Machine-learning estimates, not calculations

Im-3m Ir3Ge7(110) on P6/mmm La10Si8O3(10-10) by surrogate r²SCAN+rVV10 -> work of interfacial separation 2.36 J/m²
Pt3Sn(111)/LiCl(110) by surrogate r²SCAN+rVV10 (remark: this method failed a lab check: a work of adhesion's change between two substrates) -> work of separation (WoS) 0.47 J/m²
Pna21 MgGeN2(100) on P-3m1 BaMg2P2(10-11) by surrogate r²SCAN+rVV10 -> work of interfacial separation 1.05 J/m²
ScGe2(021)/Al(100) interface by surrogate r²SCAN+rVV10 -> work of interfacial separation 1.84 J/m²
RuAl(100)/Co2FeAl(100) interface by surrogate r²SCAN+rVV10 -> work of interfacial separation 4.58 J/m²
NbGe2(10-10)/Ru(10-11) interface by surrogate r²SCAN+rVV10 -> work of interfacial separation 4.45 J/m²
Ibam SiS2(100) on P63/mmc MoS2(0001) by surrogate r²SCAN+rVV10 -> work of interfacial separation 0.16 J/m²
Im-3m V(110) on Immm Rb2PtS2(013) by surrogate r²SCAN+rVV10 (remark: this method failed a lab check: work of separation) -> work of interfacial separation 2.04 J/m²
NbAu2(10-10)/CaMg2N2(0001) interface by surrogate r²SCAN+rVV10 (remark: this method failed a lab check: work of separation) -> work of interfacial separation 2.42 J/m²
Tm(0001)/SrNb4O6(001) interface by surrogate r²SCAN+rVV10 -> work of interfacial separation 2.49 J/m²
FePt(001)/RbSmO2(10-11) interface by surrogate r²SCAN+rVV10 (remark: this method failed a lab check: work of separation) -> work of interfacial separation 0.75 J/m²
Pm-3m RbAu(110) on P4/nmm BiOBr(001) by surrogate r²SCAN+rVV10 -> work of interfacial separation 0.37 J/m²
Pt(111)/ReB2(11−20) by surrogate r²SCAN+rVV10 (remark: this method has passed no lab check, and failed one on pairs that react) -> work of separation (WoS) 4.84 J/m²
VTc(110)/TiRu(111) interface by surrogate r²SCAN+rVV10 -> work of interfacial separation 4.66 J/m²
IrGe4(10-11)/Sc3InN(100) interface by surrogate r²SCAN+rVV10 -> work of interfacial separation 2.62 J/m²
Ir(110)/LaRh(010) interface by surrogate r²SCAN+rVV10 -> work of interfacial separation 4.06 J/m²
Fd-3m Ge(100) on Pnnm InS(100) by surrogate r²SCAN+rVV10 -> work of interfacial separation 0.78 J/m²
CdCN2(01-12)/CaZnF4(001) interface by surrogate r²SCAN+rVV10 -> work of interfacial separation 0.56 J/m²
Pm-3m Cu3Au(100) on Fm-3m Ir(100) by surrogate r²SCAN+rVV10 -> work of interfacial separation 5.38 J/m²
Ga(010)/InTaO4(010) by surrogate r²SCAN+rVV10 (remark: this method failed a lab check: a work of adhesion's change between two substrates) -> work of separation (WoS) 1.31 J/m²
BaBiO3(010)/CsGeI3(11-20) interface by surrogate r²SCAN+rVV10 -> work of interfacial separation 0.76 J/m²
Cu6Sn5(001)/NbB(111) interface by surrogate r²SCAN+rVV10 -> work of interfacial separation 3.06 J/m²
KSmS2(10-14)/YCuO2(11-22) interface by surrogate r²SCAN+rVV10 -> work of interfacial separation 0.99 J/m²
cubic CdS(110)/LiAlSi(110) interface by surrogate r²SCAN+rVV10 -> work of interfacial separation 1.63 J/m²
R-3m KPrO2(10-14) on Pnma GdGaO3(001) by surrogate r²SCAN+rVV10 -> work of interfacial separation 1.1 J/m²
Co2MnSn(110)/NbB2(10-11) interface by surrogate r²SCAN+rVV10 -> work of interfacial separation 3.5 J/m²
MnIr(101)/CdTe(100) interface by surrogate r²SCAN+rVV10 (remark: this method failed a lab check: work of separation) -> work of interfacial separation 1.59 J/m²
BaSnO3(110)/RbYS2(10-14) interface by surrogate r²SCAN+rVV10 -> work of interfacial separation 0.84 J/m²
Zr5Te4(100)/YPt2(110) interface by surrogate r²SCAN+rVV10 -> work of interfacial separation 1.43 J/m²
Pd7Se2(10-1)/α-W(110) interface by surrogate r²SCAN+rVV10 -> work of interfacial separation 4.41 J/m²
BeS(111)B/MgBr2(0001) interface by surrogate r²SCAN+rVV10 -> work of interfacial separation 0.29 J/m²
Mg2SiO4(100)/Li3N(11-20) interface by surrogate r²SCAN+rVV10 -> work of interfacial separation 1.44 J/m²